Rough figures, taken from calculations and perturbed at random

Calculations on the C_O-Cl_O complex in alpha-Al2O3 (R-3c) with approximate HSE06 (remark: C_O–Cl_O(+7) has rearranged away from the named sites; C_O–Cl_O(+7) may not be converged; C_O–Cl_O(+5) may not be converged; the host may rearrange around C_O–Cl_O(+5); the host may rearrange around C_O–Cl_O(+7)) yield a +7/+5 thermodynamic level (from VBM) of 0.95 eV. With approximate HSE06, we obtain for the nearest-neighbour configuration of the B_Si substitutional defect and an extra H atom between lattice sites in 3C-SiC a binding energy (positive if they attract) (B_Si(-1) + H_i(+1) → B_Si–H_i(0)) of 2.38 eV. With approximate HSE06, we obtain for a F_i interstitial beside a C_Si substitution in alpha-quartz SiO2 (P3221) (remark: C_Si–F_i can rearrange into a lower defect; F_i can rearrange into a lower defect) an association energy for C_Si(0) + F_i(-1) + e⁻ → C_Si–F_i(-2) of -0.64 eV. With approximate r2SCAN, we obtain for the -3 state of N atom at an interstitial site in YOF (rhombohedral) (remark: In r2SCAN a form with the displaced host atom further from the guest, or the host further rearranged, lies up to 0.5 eV below the lowest compact form; In r2SCAN the search met a form with two or more host atoms on other elements' sites, 1.3 eV under the path's top) a migration barrier (within the (0 0 1) plane) of 2.39 eV. Calculations on a complex of Al at a Ga site and Li at a Ga site in β-Ga2O3 with approximate HSE06 yield a binding energy (positive if they attract) (between neutral defects) of 0.37 eV. With approximate HSE06, we obtain for a single N interstitial paired with the H interstitial at nearest-neighbour distance in wurtzite AlN a complex binding energy, H_i(+1) + N_i(+1) → H_i–N_i(+2) of -0.42 eV. Calculations on substitutional Ca on the Ga sublattice beside a Be_Ga substitution in wurtzite GaN with approximate HSE06 yield a binding energy for Be_Ga(-1) + Ca_Ga(0) → Be_Ga–Ca_Ga(-1) of 0.16 eV. With approximate HSE06, we obtain for the nearest-neighbour configuration of a vacancy left by a missing As atom and C substituting for As in zinc-blende BAs (remark: C_As–v_As(0) can rearrange into a lower defect; C_As–v_As(-1) can rearrange into a lower defect) a thermodynamic 0/-1 level above the valence band of 0.96 eV.